Estimated by a model fitted to DFT

Crystal; Symmetry; Case; Theory; Result
zinc-blende CdTe; -; Ba-on-Cd substitution as a nearest neighbour of the C_Te substitutional defect; estimated HSE06; pair binding energy for a Fermi level at the conduction band's bottom 0.47 eV
α-Al2O3; -; complex of C at an O site and a Li_i interstitial; ML-predicted HSE06; fixed-charge binding energy for C_O(-1) + Li_i(+1) → C_O–Li_i(0) 1.06 eV
zinc-blende InP; -; C_P-W_In pair; ML-estimated HSE06; Fermi-level-dependent binding energy at the conduction band's bottom 0.47 eV
beta-Si3N4; P63/m; La on Si's site next to Mn on Si's site; ML-HSE06; pair binding energy at total charge -1 0.45 eV